Properties predicted by machine learning (not first-principles results)

formula  space group  theory  plasma frequency [eV]
Nb4Co3Si5  Amm2  ML-r2SCAN meta-GGA  1.79